Neural-network predictions for known or invented materials (not calculations).

orthorhombic HfYSi(130) surface (Fddd, orthorhombic) by ML-r2SCAN => surface energy per unit area 1.6 J/m2
cubic Na4MnU3O12 (Im-3m, cubic) by ML-r2SCAN => hole effective mass mh* 3 m₀
monoclinic Ba3Ca3Y2As6 (P21/c, monoclinic) by ML-r2SCAN+rVV10 => CBM effective mass 1.0 m₀
BaGeF6 (R-3m), Co on Ge's site by ML-HSE06 (remark: further charges may be stable) => (+/0) charge transition level above the VBM 0.7 eV
CuS/Si(100) contact, with interfacial F by ML-r2SCAN with HSE06 band edges (remark: this method failed a lab check) => n-type barrier height 0.4 eV
rhombohedral Ca6N2Se3 (R-3c, rhombohedral) by ML-r2SCAN => ε_inf 5.4
tetragonal LaWSiN (P4/nmm, tetragonal) by ML-r2SCAN => B0 147 GPa
triclinic Cd6Si2TeP3(011) surface (P-1, triclinic) by ML-r2SCAN+rVV10 => VBM depth below vacuum 4.8 eV
GaP channel with an a-Pr2O3 dielectric by ML-r2SCAN with hybrid band edges (remark: a learned potential made the glass; this method failed a lab check; 4f levels left out) => electron barrier height 1.1 eV
MgNi3Mo (Pm-3m), neutral Ni vacancy, Ni-rich by ML-r2SCAN => energy of formation 1.0 eV
GaN channel with an a-Zr0.6Sn0.4O2 dielectric by ML-r2SCAN with hybrid band edges (remark: a learned potential made the glass; this method failed a lab check) => electron barrier height 0.2 eV
tetragonal LaCuOTe(001) surface (P4/nmm, tetragonal), from the bulk band edges by ML-HSE06 => VBM depth below vacuum 5.3 eV
hexagonal Ru4Co3(0001) surface (P63/m, hexagonal) by ML-RPBE => Ead of S using RPBE -2.1 eV
orthorhombic Ti3Pd2Si3 (Cmcm, orthorhombic) by ML-r2SCAN => formation energy from the elements -0.8 eV/atom
cubic TaLa6In(210) surface (Pm-3, cubic) by ML-r2SCAN => vacuum work function 3.0 eV
Rh(111)/SnS monolayer junction by ML-r2SCAN+rVV10 => ideal work of separation (unrelaxed) 2.0 J/m2
Ge channel with an a-Sn0.8Ba0.2O dielectric by ML-r2SCAN with hybrid band edges (remark: a learned potential made the glass; this method failed a lab check) => electron barrier height 0.7 eV
RuAl(110) on Li3PO4(010) (lithiophosphate structure) by ML-r2SCAN+rVV10 (remark: this method failed a lab check) => ideal work of separation 0.6 J/m2
GaAs0.3125Sb0.6875/MgS0.625Te0.375 on GaAs(001) by ML-HSE06 + SOC (remark: this method failed a lab check) => conduction band offset ΔEc (positive if lower in GaAs0.3125Sb0.6875) 0.2 eV
amorphous Sn-Sr-O-N (cation ratio Sn:Sr = 51:49, N/(N+O) = 0.5) by ML-r2SCAN with HSE06's shift (remark: a learned potential made the glass; this method failed a lab check) => estimated optical band gap (Tauc) 2.2 eV
orthorhombic Ca2OBr2 (Ibam, orthorhombic) by ML-r2SCAN, averaged at 300 K, over all directions => mean hole effective mass mh* 2.3 m₀
VSe2/MoS2 monolayer junction by ML-r2SCAN+rVV10 => ideal work of separation (unrelaxed) 0.3 J/m2
cubic Zr6AuY(221) surface (Pm-3, cubic) by ML-r2SCAN => vacuum work function 3.3 eV
ZrFe2B4 (Immm), (015) surface by ML-r2SCAN => surface energy per unit area 2.7 J/m2
orthorhombic Y2AgAu3Al4 (Cmc21, orthorhombic) by ML-r2SCAN => G-modulus 41 GPa
tetragonal Cr2VZnAs2O2 (P-4m2, tetragonal) by ML-r2SCAN => ωp 2.6 eV
amorphous Si94Fe6 oxide by ML-r2SCAN (remark: a learned potential made the glass) => formation energy per atom (ΔEf) -2.9 eV/atom
tetragonal Ca9Y2Mg2Pd5 (P-42m, tetragonal) by ML-r2SCAN (remark: without LO-TO splitting) => top zone-centre optical mode 220 cm-1
amorphous Si-Al-O-N (cation ratio Si:Al = 92:8, N/(N+O) = 0.15) by an ML model of a learned potential => ρ_mass 2.4 g/cc
cubic FeIrAlGe(100) surface (F-43m, cubic) by ML-r2SCAN => surface energy per unit area 1.6 J/m2
rhombohedral AuIrTe2 (R3m, rhombohedral) by ML-r2SCAN => estimated energy gap 0.0 eV
monoclinic Zn2Si2SbAs3(001) surface (C2, monoclinic), from the bulk band edges by ML-r2SCAN => VBM depth below vacuum 4.7 eV